Machine-learning estimates, not calculations

monoclinic ZrO2 (P21/c), Ge at a site normally held by Zr next to substitutional Si on the O site by ML-HSE06 → binding energy (positive if they attract) (Ge_Zr(0) + Si_O(-2) → Ge_Zr–Si_O(-2)) 2.03 eV
wurtzite AlN, Co atom at an interstitial site beside O in place of one N atom by surrogate HSE06 (remark: shallow levels aren't counted) → +3/+2 level relative to the VBM 0.85 eV
anatase TiO2 (I41/amd), H_i-Ni_i complex by ML-estimated HSE06 (remark: shallow levels aren't counted) → thermodynamic charge transition level (+3/+2) from the valence band 2.34 eV
zircon-type HfSiO4, complex of In occupying one Si site and Ga at a site normally held by Si at nearest-neighbour separation by surrogate HSE06 → binding energy when E_F lies at the valence band's top 0.26 eV
quartz-type GeO2, Al substituting for Ge immediately neighbouring the Si-on-Ge substitution by surrogate HSE06 (remark: shallow levels aren't counted) → thermodynamic charge transition level (0/-1) from the valence band 1.65 eV
monoclinic Ga2O3, nearest-neighbour pair of a single Cl interstitial and one F atom in place of a host O atom by ML-HSE06 (remark: shallow levels aren't counted) → +1/0 level relative to the VBM 2.66 eV
alpha-quartz SiO2 (P3221), Be atom occupying a Si site next to Li on the Si site by surrogate HSE06 (remark: shallow levels aren't counted) → ε(+1/0) above the valence band maximum 1.36 eV
bixbyite In2O3 (Ia-3), Si on the O site next to a Zn atom occupying an In site by estimated HSE06 → pair binding energy at total charge +5 3.95 eV
zinc-blende GaP (F-43m), interstitial Cu next to interstitial Na by surrogate HSE06 → binding energy (positive if they attract) (Cu_i(-1) + Na_i(+1) → Cu_i–Na_i(0)) 0.74 eV
GaN (P63mc), Sr on Ga moving with a neighbouring V_Ga [-4], wurtzite by ML-estimated r2SCAN → activation energy for migration 2.51 eV
α-Al2O3, substitutional Y on the Al sublattice beside Lu at an Al site by estimated HSE06 → binding energy (positive if they attract) (Lu_Al(0) + Y_Al(0) + e⁻ → Lu_Al–Y_Al(-1)) 0.32 eV
bulk 2H-MoS2, extra, interstitial sodium atom beside nickel at a molybdenum site by ML-estimated HSE06 → binding energy of the complex formed via Ni_Mo(0) + Na_i(+1) → Ni_Mo–Na_i(+1) 0.11 eV
hexagonal La2O3, nearest-neighbour pair of substitutional Fe on the La site and the La_i defect by ML-estimated HSE06 → binding energy for Fe_La(0) + La_i(+3) → Fe_La–La_i(+3) 0.92 eV
monoclinic HfO2, nearest-neighbour pair of one Al atom in place of a host Hf atom and Mo at a site normally held by Hf by ML-predicted HSE06 (remark: shallow levels aren't counted) → -1/-2 level relative to the VBM 4.75 eV
CoSi2, Ta_Si bound to a nearest-neighbour Si vacancy, fluorite-type by estimated r2SCAN → migration enthalpy 2.23 eV
diamond cubic Si (Fd-3m), 1NN complex of the S-on-Si substitution with Hf on the Si sublattice by surrogate HSE06 → pair binding energy at total charge +2 0.76 eV
tetragonal SrTiO3, Zr_Ti substitution beside an Y_Ti substitution by surrogate HSE06 → complex binding energy for total charge -1 -0.2 eV
β-Si3N4, Sn on Si's site next to Zn on Si's site by estimated HSE06 (remark: shallow levels aren't counted) → E_C − ε(0/-1) 5 eV
bixbyite Y2O3, Cl substituting O and migrating via a O vacancy in the +3 charge state by surrogate HSE06 → rate-limiting migration barrier 1.52 eV
HfZrO4 (Pc), Al_Zr-Sb_Zr pair, an ordered alloy by ML-HSE06 → binding energy for Al_Zr(+1) + Sb_Zr(+1) → Al_Zr–Sb_Zr(+2) 0.14 eV
4H-SiC, complex of a single Fe interstitial and an interstitial Si atom at nearest-neighbour separation by estimated HSE06 (remark: shallow levels aren't counted) → distance of the +2/+1 level below the conduction band 1.49 eV
zinc-blende InP, Ga on P's site next to P on In's site by ML-predicted HSE06 → binding energy (positive if they attract) (Ga_P(-1) + P_In(+2) → Ga_P–P_In(+1)) 1.73 eV
fcc Rh, vacancy-assisted As on Rh sites (with V_Rh) by estimated r2SCAN → energy barrier for diffusion (excluding formation) 1.41 eV
zinc-blende AlAs (F-43m), nearest-neighbor pair of a missing As atom and F substituting for As by ML-HSE06 → complex binding energy, F_As(0) + v_As(-1) → F_As–v_As(-1) 0.93 eV